These notes report only estimates from a machine-learned model of what the named methods would give, not calculations or measurements. Some random noise has been added.

Here the binding energy of the complex (neutral pair from neutral constituents, positive = bound) for Ni in an interstitial position neighboring substitutional Be on the Mg site in B1 MgO is given by estimated HSE06 as 3.2 eV.
Result for a defect pair of hydrogen in an interstitial position and lithium on the yttrium site in cubic yttria (#206), estimated HSE06 level, binding energy for neutral defects (positive means attraction): 5.0 eV.
Estimated HSE06 predicts the binding energy Eb (neutral pair from neutral constituents, > 0 is attractive) for a pair made of a fluorine-site vacancy and carbon incorporated on the calcium sublattice in fluorite CaF2 to be 0.67 eV.
With exchange and correlation described by estimated HSE06, the E_bind (> 0 is attractive) for neutral pair from neutral constituents for a rhenium–indium defect pair (ReGa–InGa) in GaP is about 0.70 eV.
For the binding energy E_b for neutral pair from neutral constituents (energy cost of separating the pair) of the H-S pair (HN–SN) in h-boron nitride (#194), estimated HSE06 yields 5.76 eV.
Turning to Sb on O's site next to interstitial Ni in wurtzite BeO (P63mc), the estimated HSE06 pairing energy (positive = bound) for neutral pair from neutral constituents amounts to 5.7 eV.
For a S(Te)-Sc(Zn) pair in cubic ZnTe, we find the estimated HSE06 E_bind (neutral pair from neutral constituents, positive = bound) to be 0.5 eV.
[estimated HSE06] The pairing energy (neutral pair from neutral constituents, positive means attraction) for Cu_i–C_i in zinc-blende gallium monoarsenide (F-43m) is about 1.8 eV.
The estimated HSE06 data give the complex binding energy (neutral pair from neutral constituents, positive means attraction) for a defect pair of an As-for-C substitution and a Pt interstitial defect in 4H-silicon carbide as 1.6 eV.
What does estimated HSE06 give for the binding energy E_b (> 0 is attractive) for neutral pair from neutral constituents of the V(S)–Sb(Mo) pair in 2H-molybdenum disulphide? 1.9 eV.
For a system consisting of the Ti-on-Mo substitution immediately neighbouring H substituting for Se in 1L-MoSe2, the estimated HSE06 neutral-pair binding energy (positive when the pair is more stable than its separate neutral parts) is about 1.1 eV.
Here the E_bind (energy cost of separating the pair) for neutral pair from neutral constituents for Be on C's site next to interstitial Ti in C (Fd-3m) is given by estimated HSE06 as 8.3 eV.
